Estimated by a model fitted to DFT

Within ML-r2SCAN+rVV10, Ti3Al(10-10) covered by Pd(100) is found to have a work of separation of 5.4 J/m2.
Within ML-r2SCAN+rVV10, Ag3Sn(100) covered by Nb4AlC3(0001) is found to have a work of separation of 3.55 J/m2.
monoclinic MoO2(010) covered by TiSi2(010) (Fddd) was studied in ML-r2SCAN+rVV10, where its work of separation equals 2.07 J/m2.
Within ML-r2SCAN+rVV10, Ni(111) on Al-terminated Ti2AlC(0001) (211 MAX structure) (remark: this method has passed no lab check, and failed one on pairs that react) is found to have a work of separation of 4.46 J/m2.
KBrO3(11-20) covered by ThN(100) was studied in ML-r2SCAN+rVV10 (remark: this method failed a lab check: work of separation), where its work of separation equals 6.47 J/m2.
Re(0001) on CaWO4(001) (scheelite structure) was studied in ML-r2SCAN+rVV10 (remark: this method failed a lab check: a work of adhesion's change between two substrates), where its work of separation equals 0.94 J/m2.
V5Si3(110) covered by MoGe2(001) was studied in ML-r2SCAN+rVV10, where its work of separation equals 4.2 J/m2.
Within ML-r2SCAN+rVV10, ZrCoBi(100) covered by PbS(100) is found to have a work of separation of 1.77 J/m2.
Within ML-r2SCAN+rVV10, MoSi2(110) covered by TiTe2(0001) is found to have a work of separation of 1.02 J/m2.
Within ML-r2SCAN+rVV10, MgO(100) covered by CdSnP2(100) is found to have a work of separation of 0.29 J/m2.
K2PdCl6(111) covered by V2AlC(0001) was studied in ML-r2SCAN+rVV10 (remark: this method failed a lab check: work of separation), where its work of separation equals 2.45 J/m2.
Ag2SiO3(001) covered by TiSi2(001) (Cmcm) was studied in ML-r2SCAN+rVV10 (remark: this method failed a lab check: work of separation), where its work of separation equals 2.32 J/m2.
Within ML-r2SCAN+rVV10, Hf2N2S(01-11) covered by RbBr(110) is found to have a work of separation of 0.33 J/m2.
TiRe(100) covered by Cu(111) was studied in ML-r2SCAN+rVV10, where its work of separation equals 3.96 J/m2.
IrO2(110) covered by MoP(10-10) was studied in ML-r2SCAN+rVV10, where its work of separation equals 3.21 J/m2.
hexagonal GaN(11-20) covered by Cu2SnS3(010) was studied in ML-r2SCAN+rVV10, where its work of separation equals 0.69 J/m2.
Within ML-r2SCAN+rVV10, I4/mmm Pa(110) on Fd-3m LiZn(100) is found to have a work of separation of 2.72 J/m2.
Within ML-r2SCAN+rVV10, NbO(100) covered by HoTl(100) is found to have a work of separation of 3.15 J/m2.
Fm-3m Co2MnSi(211) on Fm-3m Pd(110) was studied in ML-r2SCAN+rVV10, where its work of separation equals 4.65 J/m2.
BiCuS2(001) covered by MgAg(110) was studied in ML-r2SCAN+rVV10 (remark: this method failed a lab check: work of separation), where its work of separation equals 1.17 J/m2.
Si(110) covered by AgScO2(0001) was studied in ML-r2SCAN+rVV10, where its work of separation equals 2.11 J/m2.
Rh(110) covered by NbAu2(11-20) was studied in ML-r2SCAN+rVV10, where its work of separation equals 4.6 J/m2.
Within ML-r2SCAN+rVV10, NiB(010) covered by Ag(111) is found to have a work of separation of 2.24 J/m2.
Cu3VS4(110) covered by VB(010) was studied in ML-r2SCAN+rVV10 (remark: this method failed a lab check: work of separation), where its work of separation equals 2.63 J/m2.